Estimated by a model fitted to DFT

{"formula": "monoclinic HfO2", "case": "nearest-neighbor pair of interstitial H and K replacing a Hf atom", "xc": "surrogate HSE06", "neutral-state association energy [eV]": 5.12}